Neural-network predictions for possibly hypothetical materials (not first-principles results)

Calculations on Ca7Bi21Sb8 in Pm-3m with ML-r2SCAN+rVV10 yield an estimated bandgap of 0.0 eV. With ML-r2SCAN+rVV10 with HSE06 band edges, we obtain for antisite S on the As sublattice in ScAsS₄ in I-4 (remark: further charges may be stable) a transition level ε(0/1−) measured from the VBM of 1.6 eV. Calculations on Na₂Li₃Cl₅ in C2/m with ML-HSE06 hybrid DFT yield an estimated bandgap of 7.1 eV. With ML-RPBE, we obtain for a (01-18)-oriented LuZrN₂ surface in R-3m an adsorption energy of atomic hydrogen at the GGA-RPBE level of -0.2 eV. Calculations on GaMnCr₄O₈ in F-43m with ML-r2SCAN meta-GGA (remark: without LO-TO splitting) yield an ω_max(Γ) of 675 cm^-1. With ML-r2SCAN with HSE06 band edges, we obtain for a Cd interstitial in CdZnTe₂ in P-4m2 (in the growth regime where the defect forms most readily) (remark: further charges may be stable) a defect formation energy at mid-gap of 1.6 eV. With ML-r2SCAN meta-GGA, we obtain for NaTeSb₂ in Pna2₁ (temperature: 300) an isotopically pure average lattice thermal conductivity at 300 K (r2SCAN, BTE) of 0.5 W/mK. Calculations on amorphous As34Se66 with ML-r2SCAN meta-GGA (remark: a learned potential made the glass) yield a static k value of 11. With ML-HSE06 hybrid DFT, we obtain for Ga₂FeCoAg₂PO₁₀ in C2/m an estimated bandgap of 1.3 eV. With ML-HSE06 hybrid DFT, we obtain for a (010)-oriented Ca₂AlVO₆ surface in P2₁/c (from the bulk band edges) an ionization energy of 7.8 eV. Calculations on a cubic aluminum(110)/cubic LiGa(110) stack, lattice match 2 with ML-r2SCAN+rVV10 (remark: this method failed a lab check) yield an ideal work of separation (W_sep) of 1.5 J/m2. Calculations on a Ti₃Mo gate electrode on amorphous hafnium oxide, with 2 interfacial O atoms per nm² with ML-r2SCAN meta-GGA (remark: a learned potential made the glass; this method failed a lab check) yield a WF_eff of 3.6 eV. With ML-r2SCAN meta-GGA, we obtain for BaPa2O6 in Immm a ΔH_f of -3.8 eV/atom. With ML-HSE06+SOC, we obtain for the junction between InGaSb (In fraction 0.6875) and AlAsSb (Sb fraction 0.0625), (001) orientation, at the in-plane lattice constant of InP (remark: this method failed a lab check) a valence band offset E_v(first layer) − E_v(second layer) of 1.4 eV. With ML-r2SCAN meta-GGA, we obtain for amorphous Ge22Si9P8Se61 (remark: a learned potential made the glass) a static k value of 9. Calculations on Pb(111) on NaTaO3(120) (orthorhombic perovskite structure) with ML-r2SCAN+rVV10 with HSE06 band edges yield an electron Schottky barrier of -0.1 eV. Calculations on TiPdGe on Cd2SeTe(110) with ML-r2SCAN meta-GGA yield an interface energy of 0.7 J/m2. Calculations on a (10-13)-oriented CoB₂ surface in P6/mmm with ML-BEEF-vdW, on RPBE's structures yield a BEEF-vdW hydrogen adsorption energy E_ads of -0.3 eV. With ML-r2SCAN meta-GGA, we obtain for a neutral missing Cu atom in GaCu₃ in P6₃/mmc (Cu-rich chemical potentials) a formation enthalpy of 0.6 eV. With ML-r2SCAN+rVV10, we obtain for CsK₄Cl₅ in Immm (at 300 kelvin) a lattice contribution to thermal conductivity in the isotopically pure limit of 1.3 W/mK. With an ML model of a dielectric-dependent hybrid+SOC, we obtain for Ba0.5Sr0.5ZrO3/SrZrO3 on PbZr0.5Sn0.5O3(001) (remark: this method failed a lab check) a conduction band offset E_c(second layer) − E_c(first layer) of 0.3 eV. With ML-r2SCAN with HSE06's shift, we obtain for glassy 67Ta₂O₅–26.1SiO₂–7Al₂O₃ (mol%) (remark: a learned potential made the glass; this method failed a lab check) an estimated optical band gap (Tauc) of 4.8 eV. Calculations on glassy Si₀.₅₈Sc₀.₄₂O₀.₉₉N₀.₅₃₃ with an ML model of a learned potential yield a volumetric mass density of 3.1 g cm⁻³. With ML-r2SCAN with HSE06 band edges, we obtain for germanium(111) with a Sc₃In overlayer (remark: this method failed a lab check) an electron Schottky barrier of 0.4 eV.